Estimated by a model fitted to DFT

Task: estimate the ML-predicted HSE06 result for the B_Ti-Co_i complex in rutile TiO2.
Answer: complex binding energy, B_Ti(-1) + Co_i(0) → B_Ti–Co_i(-1) 0.78 eV

Q: What does ML-HSE06 give for the La_Al-Na_Al pair in θ-Al2O3?
A: The complex binding energy with E_F at the conduction band's bottom is 0.24 eV.

Q: What does estimated HSE06 give for the Bi_Si-Cr_i complex in diamond cubic Si (space group Fd-3m)?
A: The neutral-state association energy is 0.26 eV.

Task: estimate the ML-HSE06 result for a single Ca atom replacing Hf directly beside Ni substituting for Hf in monoclinic HfO2 (space group P21/c).
Answer: binding energy (attraction positive) for Ca_Hf(-2) + Ni_Hf(-2) → Ca_Hf–Ni_Hf(-4) -0.56 eV

Task: estimate the ML-HSE06 result for the Al_In-Cl_P complex in zinc-blende InP.
Answer: binding energy, neutral complex from neutral partners 0.2 eV

Task: estimate the ML-predicted HSE06 result for Fe on Ge's site next to In on Si's site in SiGe, ordered as zinc blende (the real alloy is random).
Answer: binding energy associated with Fe_Ge(0) + In_Si(-1) → Fe_Ge–In_Si(-1) 0.27 eV

Task: estimate the ML-HSE06 result for boron replacing a silicon atom next to substitutional yttrium on the silicon sublattice in β-Si3N4.
Answer: complex binding energy, B_Si(-1) + Y_Si(0) → B_Si–Y_Si(-1) 1 eV

Task: estimate the ML-HSE06 result for a complex of the C vacancy and a vanadium interstitial in 4H-SiC (space group P63mc).
Answer: pair binding energy for (V_C-vanadium_i)^• from V_C^× + vanadium_i^• (positive means attraction) 3.44 eV

Task: estimate the estimated HSE06 result for a complex of F occupying one O site and the Mg-on-Y substitution at nearest-neighbour separation in bixbyite Y2O3.
Answer: binding energy for all-neutral constituents 4.81 eV

Task: estimate the ML-estimated HSE06 result for a Li_Ca substitution paired with a Cl interstitial in fluorite CaF2.
Answer: binding energy (positive if they attract) (between neutral defects) 2.41 eV

Q: What does ML-HSE06 give for an extra, interstitial N atom beside Ca in place of one In atom in crystalline InGaZnO4, with Ga and Zn ordered in rows?
A: The neutral-state association energy is 2.06 eV.

Q: What does ML-predicted HSE06 give for a Be_Al substitution paired with an extra, interstitial N atom in wurtzite AlN?
A: The binding energy associated with Be_Al(0) + N_i(+1) → Be_Al–N_i(+1) is 2.02 eV.